- triclinic Ti33Pd8N30 (P-1), (001) surface plane: ML-RPBE adsorption energy of N by RPBE 1.13 eV
- orthorhombic La2OSe2 (Pnma), at 300 K: ML-r²SCAN isotopically pure lattice thermal conductivity 2.34 W/(m K)
- PaN(100)/ZrRu(100) interface, coincidence cell 2: ML-r2SCAN+rVV10 (remark: this method failed a lab check) work of separation 4.02 J/m²
- Bi (R-3m), dilute Nb solute: ML-r2SCAN+rVV10 heat of solution from its element 2.59 eV
- BiSbSe3 (Pnma), N on Se's site: ML-HSE (remark: further charges may be stable) transition level above valence band (+1/0) 0.16 eV
- tetragonal Al4CdP4S (I-4), V_P defect: ML-HSE (remark: further charges may be stable) transition level above valence band (0/-1) 1.84 eV
- trigonal Sr2H3I (P-3m1): ML-r²SCAN static permittivity 11.3
- orthorhombic TiSr2O5 (Pnma), at 300 K: ML-r²SCAN isotopically pure lattice thermal conductivity 2.68 W/(m K)